compound	space group	functional	density [g/cm³]
C13H10CdCl2As6	P-1	ML-r2SCAN+rVV10	2.74
LaMg4AlSn2	R-3m	ML-DFT-r2SCAN	4.22